ML estimates for known or invented materials.

| Crystal | Space group | Case | Theory | Result |
|---|---|---|---|---|
| Na2Se | P-3m1 | (0001) facet | ML-r²SCAN | E_vac − E_VBM 3.76 eV |
| AsLi2Na | Pnma | - | ML-r2SCAN+rVV10 | average lattice thermal conductivity κL at 300 K without isotope scattering (Boltzmann transport equation, r2SCAN) 1.95 W m-1 K-1 |
| O11ReSi3Tl | R-3c | - | ML-r²SCAN | low-frequency dielectric constant 6.7 |
| CaGaTa | Cmcm | (111) facet | ML-r²SCAN | vacuum work function 3.37 eV |
| Ca3TaAl10Ni3Pt6 | P-42m | - | ML-r²SCAN | predicted band-gap energy 0.00 eV |
| Al2InTe3 | C2/m | - | ML-r2SCAN+D4 | modulus of rigidity 11.5 GPa |
| Mo12O47SeTiZr5 | Cm | - | ML-r2SCAN+rVV10 | ΔHf -2.47 eV atom⁻¹ |
| CoSi2(111) contact to ML BiOCl | - | - | ML-r2SCAN+rVV10 | Wad (unrelaxed) 0.26 J/m² |